# Learned estimates of DFT results (not calculations)

1. Y2WB6 in R-3m, (10-11) surface: ML-r2SCAN workfunction 3.23 eV
2. amorphous Si–Al–O–N (29.3 at.% Si, 11.9 at.% Al, 23.5 at.% O and 35.3 at.% N): ML-r2SCAN (remark: a learned potential made the glass) static dielectric constant ε_0 7.9
3. Cs3Al3OSe4S in P21/c: ML-r2SCAN lattice contribution to the thermal conductivity at 300 K (directional average, single isotope per element, r2SCAN + BTE) 0.39 W/m-K
4. Zr8Mo (001) in C2/m: ML-r2SCAN specific surface energy 1.66 J/m²
5. amorphous P56Ba44 oxynitride with 54% N: ML-r2SCAN with HSE06's shift (remark: a learned potential made the glass; this method failed a lab check) predicted Tauc bandgap E_g 4.27 eV
6. CaWON2 in Pmc21: ML-r2SCAN compression modulus 151 GPa
7. AlIn5Sn2Mo in Cmcm: ML-r2SCAN (remark: without LO-TO splitting) maximum zone-center phonon frequency (no LO-TO splitting) 300 cm-1
8. Sb (0001) on a LaAlO3 (10−10) (rhombohedral perovskite type) substrate: ML-r2SCAN+rVV10 with HSE06 band edges Schottky barrier Φ_n 2.23 eV
9. K2LiGeBr5 in Cmc21: ML-r2SCAN+rVV10 enthalpy of formation -1.48 eV atom⁻¹
10. Tm4GaS2 (023) in Cmcm: ML-r2SCAN workfunction 3.18 eV
11. NaTa0.75Sb0.25O3/Ba0.5Pb0.5TiO3 on NaTa0.25Sb0.75O3(001): an ML model of a dielectric-dependent hybrid + spin-orbit coupling (remark: this method failed a lab check) electron barrier from NaTa0.75Sb0.25O3 into Ba0.5Pb0.5TiO3 -0.81 eV
12. orthorhombic GdGaO3 (001) contacted by hexagonal WB2 (0001): ML-r2SCAN+rVV10 with HSE06 band edges (remark: this method failed a lab check; 4f levels left out) Schottky barrier Φ_n 2.14 eV
13. K3La3Mg4Bi6Sb2 in P4/mmm, (210) surface: ML-r2SCAN+rVV10 specific surface energy 0.60 J/m²
14. Mo (110) on a Sn-terminated SrSnO3 (010) (orthorhombic perovskite type) substrate: ML-r2SCAN+rVV10 with HSE06 band edges Schottky barrier Φ_n 0.22 eV
15. Ag6Ge2Cu in C2/m: ML-r2SCAN enthalpy of formation 0.12 eV atom⁻¹
16. amorphous Zr65Hf35: ML-r2SCAN (remark: a learned potential made the glass; the modulus is about 15% above a fully relaxed glass's) Young modulus 71 GPa